Within ML-r2SCAN meta-GGA, Zr and Ga on each other's sites in Ba3ZrGa3Bi2O14 (Pm) (charge: 0) is found to have an energy to exchange two nearby atoms of 0.5 eV.
One rhodium and one vanadium atom with their lattice sites swapped in Zr6VRh5 (Immm, no. 71) (charge: 0) was studied in ML-r2SCAN meta-GGA, where its energy to exchange two nearby atoms equals 0.1 eV.
Within ML-r2SCAN meta-GGA, one calcium and one zinc atom with their lattice sites swapped in CaZn(SeO3)2 (P2_1/c, no. 14) (charge: 0) is found to have an energy to exchange two nearby atoms of 1.3 eV.
Within ML-r2SCAN meta-GGA, one copper and one vanadium atom with their lattice sites swapped in V4CuP (P4/mcc, no. 124) (charge: 0) is found to have an energy to exchange two nearby atoms of 1.0 eV.